Estimates, from a fitted model

# ML-estimated unit-cell parameter a [Å]; ML-estimated bulk modulus [GPa]
rhombohedral RhGdBa3O6 (R-3c, No. 167): 9.86, 110
CeMgPO (R-3m): 4.023, 90
hexagonal PrTe3H18C3Br18F9 (P63/m, No. 176): 10.08, 10
LaAu0.947In0.2Sb1.8 (P4/nmm): 5.627, 71
tetragonal Al3CuPr0.6Ho0.4 (I4mm, No. 107): 4.764, 90
ErCuCdGe2 (P-3m1): 4.245, 90
hexagonal Co2Ba (P63/mmc, No. 194): 5.822, 54
Ba8Cu2.32Si43.68 (Pm-3n): 10.85, 74